Properties predicted by machine learning for known or invented materials (not simulated directly):

With ML-r2SCAN+rVV10, we obtain for monoclinic Sr₈GeTe₅Br₂ in #6 a bulk modulus B0 of 31.9 GPa.
Calculations on rhombohedral Nd₃YO₆ in #148 with ML-HSE06 hybrid DFT yield an optical permittivity ε_opt of 3.65.